Approximate values from a learned model (not calculations):

With ML-r2SCAN+U, we obtain for SrSb2O6 [No. 136] (calculated at 300 K) a 90% quantile of the κL-weighted phonon frequency distribution of 200 1/cm.
With ML-r2SCAN+rVV10, we obtain for NaCaRhCl6 [No. 163] (calculated at 300 K) a 90% quantile of the κL-weighted phonon frequency distribution of 96 1/cm.
Calculations on Ba2VPIrNO10 [No. 2] (calculated at 300 K) with ML-r2SCAN+U yield a 90% quantile of the κL-weighted phonon frequency distribution of 229 1/cm.
Calculations on FePRh3S7 [No. 145] (calculated at 300 K) with ML-r²SCAN yield a 90% quantile of the κL-weighted phonon frequency distribution of 107 1/cm.
Calculations on Sr2DyGaS5 [Cmc21] (at 300 K) with ML-r²SCAN yield a 90% quantile of the κL-weighted phonon frequency distribution of 121 1/cm.
Calculations on Sr3O2S [No. 164] (calculated at 300 K) with ML-r2SCAN+rVV10 yield a 90% quantile of the κL-weighted phonon frequency distribution of 161 1/cm.
Calculations on Ba3Sr3Ag6As4P2 [No. 2] (calculated at 300 K) with ML-r2SCAN+rVV10 yield a 90% quantile of the κL-weighted phonon frequency distribution of 97 1/cm.
Calculations on MgTi4(NbO4)6 [No. 148] (calculated at 300 K) with ML-r²SCAN yield a 90% quantile of the κL-weighted phonon frequency distribution of 236 1/cm.
Calculations on Ag2GeS3 [No. 36] (calculated at 300 K) with ML-r²SCAN yield a 90% quantile of the κL-weighted phonon frequency distribution of 119 1/cm.
With ML-r²SCAN, we obtain for NaVO3 [No. 57] (calculated at 300 K) a 90% quantile of the κL-weighted phonon frequency distribution of 657 1/cm.
With ML-r²SCAN, we obtain for GdSeS [No. 62] (calculated at 300 K) a 90% quantile of the κL-weighted phonon frequency distribution of 144 1/cm.
Calculations on MgHfNi2Bi2 [No. 122] (calculated at 300 K) with ML-r²SCAN yield a 90% quantile of the κL-weighted phonon frequency distribution of 97 1/cm.
With ML-r²SCAN, we obtain for LaBO3 [No. 25] (calculated at 300 K) a 90% quantile of the κL-weighted phonon frequency distribution of 198 1/cm.
With ML-r²SCAN, we obtain for Sr3Ti2O7 [Fmm2] (at 300 K) a 90% quantile of the κL-weighted phonon frequency distribution of 345 1/cm.
Calculations on CaAg2GeS4 [No. 23] (calculated at 300 K) with ML-r²SCAN yield a 90% quantile of the κL-weighted phonon frequency distribution of 143 1/cm.
With ML-r2SCAN+rVV10, we obtain for GaSbS4 [No. 10] (calculated at 300 K) a 90% quantile of the κL-weighted phonon frequency distribution of 137 1/cm.
Calculations on SrHf4(AsO4)6 [No. 148] (calculated at 300 K) with ML-r²SCAN yield a 90% quantile of the κL-weighted phonon frequency distribution of 271 1/cm.
Calculations on Lu2HfO5 [Fdd2] (at 300 K) with ML-r²SCAN yield a 90% quantile of the κL-weighted phonon frequency distribution of 117 1/cm.
With ML-r²SCAN, we obtain for CaSbP [No. 5] (calculated at 300 K) a 90% quantile of the κL-weighted phonon frequency distribution of 106 1/cm.
Calculations on RbYSnCl6 [P312] (at 300 K) with ML-r2SCAN+rVV10 yield a 90% quantile of the κL-weighted phonon frequency distribution of 93 1/cm.
Calculations on PbCr3(V2O7)2 [No. 14] (calculated at 300 K) with ML-r2SCAN+U yield a 90% quantile of the κL-weighted phonon frequency distribution of 293 1/cm.
With ML-r²SCAN, we obtain for Mg3ZnSe3S [P-1] (at 300 K) a 90% quantile of the κL-weighted phonon frequency distribution of 95 1/cm.
Calculations on Mg2Ga2Se2S3 [No. 164] (calculated at 300 K) with ML-r2SCAN+rVV10 yield a 90% quantile of the κL-weighted phonon frequency distribution of 119 1/cm.
Calculations on InGa15N16 [No. 161] (calculated at 300 K) with ML-r²SCAN yield a 90% quantile of the κL-weighted phonon frequency distribution of 188 1/cm.
Calculations on InGa3Ni2O9 [No. 12] (calculated at 300 K) with ML-r2SCAN+U yield a 90% quantile of the κL-weighted phonon frequency distribution of 175 1/cm.
Calculations on AgPa3(P2O7)2 [No. 14] (calculated at 300 K) with ML-r2SCAN+U yield a 90% quantile of the κL-weighted phonon frequency distribution of 157 1/cm.
With ML-r2SCAN+rVV10, we obtain for NiIn2Se4 [P1] (at 300 K) a 90% quantile of the κL-weighted phonon frequency distribution of 64.1 1/cm.
With ML-r2SCAN+rVV10, we obtain for NbSbW7Se18 [No. 12] (calculated at 300 K) a 90% quantile of the κL-weighted phonon frequency distribution of 103 1/cm.
With ML-r2SCAN+U, we obtain for CoSO4 [No. 14] (calculated at 300 K) a 90% quantile of the κL-weighted phonon frequency distribution of 185 1/cm.
With ML-r²SCAN, we obtain for Cu2B2Se3Te [No. 5] (calculated at 300 K) a 90% quantile of the κL-weighted phonon frequency distribution of 91 1/cm.
With ML-r2SCAN+rVV10, we obtain for ScH2Cl [No. 166] (calculated at 300 K) a 90% quantile of the κL-weighted phonon frequency distribution of 229 1/cm.
Calculations on MgCd2O3 [No. 36] (calculated at 300 K) with ML-r²SCAN yield a 90% quantile of the κL-weighted phonon frequency distribution of 131 1/cm.